# Predictions of a model fitted to DFT for known or invented materials

[ML-r2SCAN] ZrBi on Ge(001): interface energy E_int = 0.3 J/m^2
[ML-r2SCAN+D3] amorphous S29Se71 (remark: a learned potential made the glass): formation energy per atom = 0.1 eV atom⁻¹
[ML-HSE06] Y6In2Cu10Ge3O23 (P21/c): optical dielectric constant = 4.2
[ML-r2SCAN with hybrid band edges] amorphous Y0.8B0.2O1.5 on monolayer MoS2 (remark: a learned potential made the glass; this method failed a lab check): conduction-band edge of Y0.8B0.2O1.5 above that of MoS2 = 3.6 eV